ML estimates (not calculations)

an ML model of a dielectric-dependent hybrid + spin-orbit coupling gives NaTaO3/LaGaO3 on Na0.5Ag0.5SbO3(001) (remark: this method failed a lab check) a VBO (first layer − the second layer) of -0.22 eV.
an ML model of a dielectric-dependent hybrid + spin-orbit coupling predicts that a KₓNa₁₋ₓTaO₃ (x = 0.5)/AgTaO₃ heterostructure (substrate: SrSnO₃(001)) (remark: this method failed a lab check) has a VBO (first layer − the second layer) of -0.56 eV.